C42H22O2N6S8 (space group #2), (0 0 1) slab, from the bulk band edges | ML-HSE06 | ionization potential: 5.3 eV
Ba5As4 (space group #64), missing Ba atom (v_Ba) | ML-DD-RSH-CAM (remark: further charges may be stable) | (0/+) thermodynamic transition level above the valence band edge: 0.1 eV
BaRu(BO3)2 (space group #148) | ML-HSE06 | optical permittivity ε_opt: 3.9
Na2CaGe2O6 (space group #1) | ML-r2SCAN+rVV10 | CBM effective mass: 0.5 m_0
Cmcm NbB(001)/Fm-3m MgO(100) interface | ML-r2SCAN+rVV10 with HSE06 band edges (remark: this method failed a lab check) | ΦBn: 2.5 eV
K6Th3SiGe3O17 (space group #33) | ML-r2SCAN+U | G-modulus: 37 GPa
C14H18MgO (space group #15), (0 1 0) slab | ML-r2SCAN+rVV10 | E_surf: 0.1 J m-2
amorphous SiO2/HfO2 with a mixed-oxide dipole layer (75% Al, 25% Sm) | ML-r2SCAN (remark: a learned potential made the glass; this method failed a lab check; the HfO2 is largely crystalline) | change in threshold voltage: -0.08 V
MgBe2O3 (space group #14) | ML-HSE06 | estimated band gap: 7.2 eV
ScCu4Au4 (space group #139) | ML-r2SCAN | estimated band gap: 0.0 eV
Ba3Sc2O5Cl2 (space group #139) | ML-r2SCAN | heat of formation: -3.4 eV atom⁻¹
lead sesquioxide (space group #148) | ML-r2SCAN | static εr: 13
F-43m HoAuSn(110) grown on F-43m InAs(110) | ML-r2SCAN+rVV10 with HSE06 band edges (remark: 4f levels left out) | barrier height for holes going from the film to the substrate: 1.0 eV
glassy Al2O3–MgO–SiO2 (46 mol% Al2O3, 40.9 mol% MgO, 13.1 mol% SiO2) | ML-HSE06 (remark: a learned potential made the glass) | estimated band gap Eg including band-tail states: 5.0 eV
Pd2ZrIn (space group Fm-3m), (110) surface | ML-r2SCAN | work function φ: 4.1 eV
amorphous SiO2/HfO2 with a mixed-oxide dipole layer (75% V, 25% Pm) | ML-r2SCAN (remark: a learned potential made the glass; this method failed a lab check; the HfO2 is largely crystalline) | change in threshold voltage: -0.28 V
amorphous Ge58Ti42 oxynitride with 7% N | ML-HSE06 (remark: a learned potential made the glass) | estimated band gap Eg including band-tail states: 3.9 eV
Fm-3m Pt(111)/Cmcm TlI(001) interface | ML-r2SCAN+rVV10 with HSE06 band edges (remark: this method failed a lab check) | ΦBn: 1.1 eV
ordered Cd0.2Zn0.8S (space group #156) | ML-r2SCAN | K0: 73 GPa
TiSi contact to N-terminated diamond(100) | ML-r2SCAN with HSE06 band edges (remark: this method failed a lab check) | ΦBn: 3.3 eV
ordered MgSe0.25Te0.75 (space group #31), (0 1 0) slab | ML-r2SCAN | ionization potential: 6.1 eV
glassy Hf0.59Sc0.26Al0.15O0.57N0.82 | ML-r2SCAN+rVV10 (remark: a learned potential made the glass) | material density: 7.7 g/cm3
La2InGeTe4 (space group #60) | ML-r2SCANh (remark: without LO-TO splitting) | highest Γ-point phonon frequency: 186 cm-1
Ti2CCl2/monolayer PtS2 contact | ML-r2SCAN+rVV10 | unrelaxed separation energy per unit area: 0.2 J m-2